Estimates from a network trained on simulations for real and hypothetical materials (not first-principles results)

- crystalline Ta3Re on top of ZrO2: ML-r2SCAN (remark: a learned potential made the glass) unrelaxed W_sep 3.84 J m⁻²
- largely disordered Be3W on top of HfSiO4: ML-r2SCAN (remark: a learned potential made the glass) unrelaxed W_sep 2.59 J m⁻²
- largely disordered VZr on top of HfSiO4, interfacial oxygen 2 nm⁻²: ML-r2SCAN (remark: a learned potential made the glass) unrelaxed W_sep 2.84 J m⁻²
- CaTl on top of ZrO2: ML-r2SCAN (remark: a learned potential made the glass) unrelaxed W_sep 2.63 J m⁻²
- Al3Ca on top of HfO2, interfacial oxygen 2 nm⁻²: ML-r2SCAN (remark: a learned potential made the glass) unrelaxed W_sep 2.48 J m⁻²
- Fe3W on top of ZrO2: ML-r2SCAN (remark: a learned potential made the glass) unrelaxed W_sep 2.62 J m⁻²
- crystalline Zr3HfN4 on amorphous ZrO2 with 2 O/nm² between them: ML-r2SCAN (remark: a learned potential made the glass) unrelaxed W_sep 4.36 J m⁻²
- largely disordered Cu3Zr on top of Al2O3: ML-r2SCAN (remark: a learned potential made the glass) unrelaxed W_sep 2.90 J m⁻²